Read every value below as a machine-learned estimate of what the stated method would give, not as a calculation or measurement. Some random noise has been added.

Applied to rutile TiO2 containing a single Sc interstitial and the O_i defect as nearest neighbours, estimated HSE06 gives the binding energy (cost of moving the two defects far apart, all species neutral) as 2.8 eV.
Applied to the nearest-neighbour pair of the N_i defect and the C_i defect in AlAs, estimated HSE06 gives the neutral binding energy (referenced to the two isolated neutral defects, positive if pairing is favoured) as 2.5 eV.
The estimated r2SCAN functional places the energy of segregation (dopant at the optimal interface site minus dopant in the semiconductor) for interstitial Mn at the interface of Ge(001) with an overlayer of amorphous Al2Si2O7 (remark: an idealized interface; a learned potential made the glass) at -2.49 eV.
Based on estimated HSE06, the neutral-pair binding energy for an interstitial W atom directly beside Si at a site normally held by Ge in Ge is estimated at 0.56 eV.
In the case of a layer of In(101) on a substrate of Mo-ended CuAl2-type Mo2B(001) with 0.20 ML of O sandwiched between them (remark: not checked against measurements), the interfacial work of separation (both surfaces relaxed, impurity retained by the one that binds it more strongly) from estimated r2SCAN is 1.9 J/m2.
With estimated HSE06, the binding energy (drop in energy from two distant neutral defects to one neutral pair) for Te on a host lattice site and a single Nb atom replacing Si side by side in Si is about 1.6 eV.
The short answer is that the estimated r2SCAN segregation energy (best interface site versus semiconductor bulk, negative values favour pile-up) for LaSi2 on SiGe(001) with Be at a site normally held by Si at the interface (remark: an idealized interface) is about -0.7 eV.
